Properties predicted by machine learning for materials that may not exist:

formula, space group, system, functional, remark, transition level above valence band (+1/0) [eV]
Zn₃(AsO₄)₂, #14, Ge_Zn, ML-DD-RSH-CAM, further charges may be stable, 4.99
LaV₃O₉, #11, Zn_La, ML-r2SCAN with HSE06 band edges, further charges may be stable, 1.04